Q: What does ML-r2SCAN+rVV10 give for MgCd3Ca2Te2Se4 (R3)?
A: The ρ_calc is 4.74 g/cm³.